Estimated by a model fitted to DFT

Q: What does ML-estimated HSE06 give for a Cr atom at an interstitial site beside Re replacing a B atom in h-BN (remark: shallow levels aren't counted)?
A: The location of ε(+3/+2) above the valence band edge is 0.75 eV.

Task: estimate the surrogate HSE06 result for a nearest-neighbor pair of Re in place of one Mo atom and Re in place of one Mo atom in 2H-MoS2 in P63/mmc (remark: shallow levels aren't counted).
Answer: transition level above valence band (+2/+1) 0.43 eV

Task: estimate the ML-HSE06 result for a complex of Be substituting for In and an interstitial Co atom at nearest-neighbour separation in zinc-blende InP (remark: shallow levels aren't counted).
Answer: E(+1/0) − E_VBM 0.69 eV

Task: estimate the ML-predicted HSE06 result for the 1NN complex of one Zn atom in place of a host Ge atom with Zn at a site normally held by Ge in Ge-I (remark: shallow levels aren't counted).
Answer: thermodynamic -2/-3 level above the valence band 0.49 eV

Task: estimate the ML-HSE06 result for C on O's site next to N on O's site in hexagonal La2O3 (remark: shallow levels aren't counted).
Answer: +1/-1 ionization level above the VBM 3.55 eV

Q: What does ML-predicted HSE06 give for a nearest-neighbor pair of O in place of one Si atom and C at an O site in α-quartz SiO2 (remark: shallow levels aren't counted)?
A: The position of the 0/-1 level above the VBM is 4.93 eV.

Q: What does ML-HSE06 give for the W-on-Zr substitution next to the Cr interstitial in monoclinic ZrO2 (remark: shallow levels aren't counted)?
A: The +2/+1 level, VBM-referenced is 3.23 eV.

Task: estimate the ML-estimated HSE06 result for the S-on-Si substitution adjacent to a single Mg atom replacing Si in 4H-SiC (remark: shallow levels aren't counted).
Answer: E(0/-1) − E_VBM 2.75 eV